Estimated by a model fitted to DFT

[ML-r²SCAN+rVV10] I4/mmm TaNi2(112) on I41/amd HfSiO4(110) (remark: this method failed a lab check: work of separation): work of separation = 1.29 J/m²